Estimates for ideal, clean interfaces

Task: estimate the ML-predicted r2SCAN+rVV10 result for monoclinic TaS₃(101̄) on an orthorhombic Ca₂SiO₄(100) substrate (remark: this method failed a lab check: work of separation).
Answer: work of separation 0.47 J/m²

Task: estimate the ML-predicted r2SCAN+rVV10 result for trirutile ZnSb₂O₆(100) on a L-Mg₂NF(001) substrate.
Answer: work of separation 1.21 J/m²

Task: estimate the ML-predicted r2SCAN+rVV10 result for hexagonal Zn(0001) on a hexagonal TaSi₂(0001) substrate.
Answer: work of separation 2.22 J/m²

Task: estimate the ML-predicted r2SCAN+rVV10 result for tetragonal CuAu(101) on a cubic LiZn(110) substrate.
Answer: work of separation 2.76 J/m²

Task: estimate the ML-predicted r2SCAN+rVV10 result for orthorhombic RuB₂(110) on a hexagonal Ta₂GaC(0001) substrate.
Answer: work of separation 5.7 J/m²

Q: What does ML-predicted r2SCAN+rVV10 give for I4/mcm Hf2Ge(112) on Pnma SrCaSn(100) (remark: this method failed a lab check: work of separation)?
A: The work of separation is 1.91 J/m².

Task: estimate the ML-predicted r2SCAN+rVV10 result for cubic HfRu(110) on a cubic MgAl₂O₄(110) substrate (remark: this method failed a lab check: work of separation).
Answer: work of separation 2 J/m²

Task: estimate the ML-predicted r2SCAN+rVV10 result for I41/amd YSi2(101) on Pnma PtSi(100).
Answer: work of separation 2.53 J/m²

Q: What does ML-predicted r2SCAN+rVV10 give for orthorhombic PtGe₂(110) on a hexagonal Mo₂GaC(0001) substrate?
A: The work of separation is 3.68 J/m².

Task: estimate the ML-predicted r2SCAN+rVV10 result for CuZn(110) on PbO(001) (litharge structure) (remark: this method failed a lab check: a work of adhesion's change between two substrates).
Answer: work of separation 0.53 J/m²

Task: estimate the ML-predicted r2SCAN+rVV10 result for Fm-3m YSe(100) on Pnma Ru4Si3(001).
Answer: work of separation 2.44 J/m²

Q: What does ML-predicted r2SCAN+rVV10 give for orthorhombic Sr₂Si(001) on a trigonal Sm₂O₂S(011̄1) substrate?
A: The work of separation is 0.82 J/m².

Q: What does ML-predicted r2SCAN+rVV10 give for the interface between Ba(110) and PtCoO₂(011̄2) (remark: this method has passed no lab check, and failed one on pairs that react)?
A: The work of separation is 2.31 J/m².

Q: What does ML-predicted r2SCAN+rVV10 give for the interface between Mg(0001) and C54-structured TiSi₂(001) (remark: this method has passed no lab check, and failed one on pairs that react)?
A: The work of separation is 1.69 J/m².

Q: What does ML-predicted r2SCAN+rVV10 give for cubic LaSb(100) on a rhombohedral LaCuO₃(101̄4) substrate?
A: The work of separation is 2.1 J/m².

Task: estimate the ML-predicted r2SCAN+rVV10 result for P21212 Pd7Se4(110) on Pmn21 WTe2(001).
Answer: work of separation 0.94 J/m²

Task: estimate the ML-predicted r2SCAN+rVV10 result for cubic ScPt₃(111) on a monoclinic MoO₂(010) substrate.
Answer: work of separation 2.3 J/m²

Task: estimate the ML-predicted r2SCAN+rVV10 result for Pm-3m Ni3Si(100) on Pm-3m YbPd(111).
Answer: work of separation 3.31 J/m²

Task: estimate the ML-predicted r2SCAN+rVV10 result for D022 NbGa₃(001) on a trigonal AgScSe₂(101̄0) substrate (remark: this method failed a lab check: work of separation).
Answer: work of separation 1.62 J/m²

Task: estimate the ML-predicted r2SCAN+rVV10 result for Fm-3m Al(111) on C2/m CoGe(001).
Answer: work of separation 3.44 J/m²

Q: What does ML-predicted r2SCAN+rVV10 give for AlB2-type YSi₂(112̄0) on a tetragonal NbAs(001) substrate?
A: The work of separation is 3.38 J/m².

Q: What does ML-predicted r2SCAN+rVV10 give for bcc Cs(111) on a cubic InP(111)B substrate (remark: this method failed a lab check: work of separation)?
A: The work of separation is 1.45 J/m².

Q: What does ML-predicted r2SCAN+rVV10 give for cubic HfC(100) on a kagome CoSn(101̄0) substrate?
A: The work of separation is 2.27 J/m².

Task: estimate the ML-predicted r2SCAN+rVV10 result for Au(001) on Ta-ended Ta2AlC(0001) (211 MAX structure) (remark: this method has passed no lab check, and failed one on pairs that react).
Answer: work of separation 4.15 J/m²